## SrV on amorphous HfO2 with 2 O/nm² between them
ML-r²SCAN results
remark: a learned potential made the glass
unrelaxed work of separation: 2.8 J/m²

## W₃Rh₃Fe₃Ga₃V₄ (Pmmm, orthorhombic)
ML-r²SCAN results
plasma frequency ω_p: 2.6 eV